Compound	Symmetry	System	Theory	Remark	Result
NiGa₂As₂	R3̄m	-	ML-r²SCAN	-	estimated E_gap 0.00 eV
amorphous SiO₂–MgO (72 mol% SiO₂, 28 mol% MgO)	-	-	an ML model of a learned potential	-	density 2.37 g/cm^3
In(101) on BaF2(111) (fluorite structure)	-	-	ML-r2SCAN+rVV10 with HSE06 band edges	-	Schottky barrier to the conduction band 3.01 eV
IrGa–ZnS (001) interface	-	-	ML-r²SCAN	-	interface energy 0.90 J/m^2
Fd-3m Bi2Ru2O7(111) on I-4 Cu2ZnSnS4(100)	-	-	ML-r2SCAN+rVV10	this method failed a lab check	work of interfacial separation 1.10 J/m^2
amorphous Ge33Te17Se50	-	-	ML-HSE06	a learned potential made the glass	estimated Eg excluding tail states 1.79 eV
PbCu₂O₃	Pmmn	lead vacancy (V_Pb) diffusion, ion charge: 2, path: the easiest	ML-r2SCAN+U on a learned potential's paths	-	migration energy 1.50 eV
MnAl₇O₁₂	Pm3̄m	copper atom occupying a manganese lattice site	an ML model of the study of a defect (r2SCAN, against HSE06's band edges)	further charges may be stable	ΔHf of the defect at EF = E_VBM + Eg/2 in its most favorable growth limit 1.39 eV
C₁₄H₉NOS	P2₁	-	ML-r2SCAN+rVV10	-	CBM effective mass 5.8 m0
CsGeSb2	Pbam	(010) surface	ML-r2SCAN+rVV10	-	surface energy per unit area 0.25 J/m^2
Ba₂AuP	Fm3̄m	-	ML-r²SCAN	-	modulus of elasticity in shear 23.4 GPa
AlSb/In0.25Al0.75As on InP(001)	-	-	ML-HSE06 + SOC	this method failed a lab check	CBM of In₀.₂₅Al₀.₇₅As relative to AlSb -0.09 eV